β-AlIn₀.₅Ga₀.₅O₃/β-(Al₀.₂₅Ga₀.₇₅)₂O₃, (2̄01) orientation, at the in-plane lattice constant of β-Al₀.₅In₀.₂₅Ga₁.₂₅O₃; an ML model of a dielectric-dependent hybrid + SOC (remark: this method failed a lab check); electron barrier from β-AlIn₀.₅Ga₀.₅O₃ into β-Al₀.₅Ga₁.₅O₃: -0.02 eV
amorphous Ga53Sn28In19 oxide; ML-r2SCAN+rVV10 (remark: a learned potential made the glass); tensile modulus: 123 GPa